formula, space group, case, method, remark, result
ZrSiTe4, No. 88, -, ML-r2SCANh, without LO-TO splitting, highest optical phonon frequency at Γ 367 cm⁻¹
YZn, No. 53, (101) facet, ML-DFT-r2SCAN, -, workfunction 3.17 eV
Sr4La2AgSn3O14, No. 5, -, ML-DFT-HSE06, -, estimated electronic band gap 1.77 eV
In2SnSe4, C2/m, -, ML-r2SCAN+rVV10, -, hole eff. mass 0.33 m_e